Formula & Space group & Method & ρ_calc [g cm⁻³] \\
\hline
HgMoO4 & P21 & ML-r2SCAN+U & 7.2 \\
Al5BaGa3 & Cmcm & ML-r²SCAN & 4.3 \\
FeGeLi & P21/m & ML-r²SCAN & 5.3 \\
Pt2Te3 & R-3m & ML-r²SCAN & 11 \\
BaTi4Hg7Te29Au28 & P-43m & ML-HSEsol & 10 \\
Sb3SiTa5 & P63/mcm & ML-GGA-PBEsol & 13 \\
Co2Te & P-62m & ML-r²SCAN & 8.2 \\
Hf2Rh5ScSr & C2/m & ML-r²SCAN & 10 \\
Ca14IrOs6Pt2Zn & P-6m2 & ML-r²SCAN & 6.5 \\
Mg2GeSiN4 & Pc & ML-r2SCAN+rVV10 & 3.8 \\
C11H9FAl2O2 & P-1 & ML-r2SCAN+rVV10 & 1.6 \\
LiS4YZn2 & P-3m1 & ML-r2SCAN+rVV10 & 3.7 \\
Bi4Sb2SnTe10 & Pnma & ML-r2SCAN+rVV10 & 6.9 \\
In2Mg3Sn & P-1 & ML-r²SCAN & 4.9 \\
GaPd3 & Cmc21 & ML-r²SCAN & 11 \\
B6In4O15 & R3 & ML-r2SCAN0 & 4.2 \\
Ba3Nb2O6S12Ta4 & P23 & ML-r²SCAN & 4.8 \\
AuS10Sc12Si & Amm2 & ML-r²SCAN & 4.2 \\
Cs4Na2Np2Pb4S11 & P2/m & ML-r2SCAN+rVV10 & 5.5 \\
Fe3MoRh6Sn2 & P4/mmm & ML-r²SCAN & 11 \\
Al8Au3Ga8Pd2 & Amm2 & ML-r²SCAN & 7.2 \\
Ni5Zr3 & Amm2 & ML-r²SCAN & 8.1 \\
Sc2CuTe & Cmcm & ML-r²SCAN & 5.4 \\
Co4TaZr & F-43m & ML-r²SCAN & 11 \\
Ga2HfN3 & C2/m & ML-r²SCAN & 8.0 \\
Mg2N3O2Ti3 & I4/mmm & ML-r²SCAN & 4.6 \\
Bi3Br7S & P3m1 & ML-r2SCAN+D4 & 5.4 \\
AuMnTi2 & I4/mmm & ML-r²SCAN & 9.1 \\
Cs3UCu2H2Cl14 & P-1 & ML-r2SCAN+rVV10 & 3.5 \\
Fe2Au2Ga3Sn & Pn-3m & ML-r²SCAN & 10 \\
AgLiO8Sb4 & Cmmm & ML-r²SCAN & 5.7 \\
Sb9Se18Sr3Te4Tl3 & P1 & ML-r2SCAN+rVV10 & 6.0 \\